Predictions of a model fitted to DFT for materials that may not exist (not first-principles results)

With ML-r²SCAN+rVV10, we obtain for In4 O3 S6 Y2 (P2) (evaluated at temperature T = 300 K) a heat capacity weighted anharmonic linewidth percent of frequency of 2.70.